Machine-learning estimates, not calculations

According to ML-predicted r2SCAN, I atom at an interstitial site with charge -1 in garnet Y3Al5O12 has a hopping barrier for long-range diffusion of 1.12 eV.